# Output of a DFT surrogate for possibly hypothetical materials

When Co3AmPu2O9 in R-3c, rhombohedral is calculated with ML-r2SCAN+U (remark: without LO-TO splitting), the ω_max(Γ) is 612 cm^-1.
We ran ML-DFT-r2SCAN on Zn2RuY2 in Immm, orthorhombic and found that its bulk modulus B is 87 GPa.
When Au2BaB2C in I4/mmm, tetragonal is calculated with ML-DFT-r2SCAN, the ωp is 4.39 eV.
We ran ML-r2SCAN+U and HSE06 on Mn2ScSbO6 in P1 and found that its clamped-ion dielectric permittivity ε(∞) is 4.03.
When amorphous Nb84Si16 oxide is calculated with ML-r2SCAN+rVV10 (remark: a learned potential made the glass), the Young modulus is 62 GPa.
We ran ML-r2SCAN with HSE06 band edges on YRh5 on N-terminated diamond(110) (remark: this method failed a lab check) and found that its Ec − EF at the interface is 2.66 eV.
We ran ML-DFT-r2SCAN on NiCo7Nb4Hf8N20 in Pmmm, orthorhombic (remark: without LO-TO splitting) and found that its ω_max(Γ) is 734 cm^-1.
When Zn0.1875Cd0.125Mg0.6875S/Zn0.6875Mg0.3125S0.8125Te0.1875, pseudomorphic on MgS(001) is calculated with ML-HSE06 + SOC (remark: this method failed a lab check), the conduction band offset Ec(second layer) − Ec(first layer) is -0.04 eV.
We ran ML-DFT-r2SCAN on CdTe in Aea2 and found that its clamped-ion dielectric permittivity ε(∞) is 7.44.
We ran ML-DFT-r2SCAN on amorphous Co76Ta12W12 (remark: a learned potential made the glass) and found that its formation energy per atom (E_form) is 0.15 eV per atom.
When CuCo2Li3O6 in P-1, triclinic is calculated with ML-DFT-r2SCAN, the ΔHf is -1.55 eV per atom.
When amorphous silicon phosphorus magnesium oxynitride (P/(Si+P+Mg) = 0.31, Mg/(Si+P+Mg) = 0.08, N/(N+O) = 0.64) is calculated with ML-DFT-r2SCAN (remark: a learned potential made the glass), the low-frequency dielectric constant is 7.47.
We ran ML-r2SCAN+U on Mn12SiGe3O32 in C2/c, monoclinic and found that its average electron effective mass is 2.13 m₀.
When NaH2SI in P21, monoclinic is calculated with ML-DFT-HSE06, the predicted band gap Eg is 4.94 eV.
When β-Al0.5In0.25Ga1.25O3/β-(InxGa1−x)2O3 (x = 0.25), pseudomorphic on β-Ga2O3(−201) is calculated with an ML model of a dielectric-dependent hybrid + SOC (remark: this method failed a lab check), the conduction band offset Ec(second layer) − Ec(first layer) is -0.44 eV.
We ran ML-HSE06 + SOC on ZnxCd1−xSe (x = 0.875)/HgS1−xTex (x = 0.1875), pseudomorphic on InP(001) (remark: this method failed a lab check) and found that its valence band offset Ev(first layer) − Ev(second layer) is -0.37 eV.
When NaCaGaF6 in P-31c is calculated with ML-DFT-r2SCAN (remark: without LO-TO splitting), the ω_max(Γ) is 547 cm^-1.
When NpTe6I3 in R-3c, rhombohedral (at 300 K) is calculated with ML-r2SCAN+rVV10, the monoisotopic lattice thermal conductivity is 0.54 W/mK.
We ran ML-DFT-r2SCAN on crystalline Ru3Sc deposited on a-ZrO2 (remark: a learned potential made the glass; this method failed a lab check) and found that its effective work function of the metal on the dielectric is 3.99 eV.
We ran ML-r2SCAN with HSE06 band edges on Hf5Si3 on Si(001), with segregated Sb (remark: this method failed a lab check) and found that its Ec − EF at the interface is 0.29 eV.
When interstitial H in CaMoO4 in I41/a is calculated with ML-r2SCAN with HSE06 band edges (remark: further charges may be stable), the E(-1/0) - E_VBM is 4.66 eV.
When a MgAl2O4 (110)/Cu3PSe4 (010) stack is calculated with ML-r2SCAN+rVV10 (remark: this method failed a lab check), the work of separation is 0.71 J/m^2.
When RuC4O2N2 in R-3m, rhombohedral is calculated with ML-DFT-r2SCAN, the bulk modulus B is 29.0 GPa.
When a-Si3H (1.936 g/cm3) is calculated with ML-DFT-r2SCAN (remark: a learned potential made the glass), the low-frequency dielectric constant is 11.6.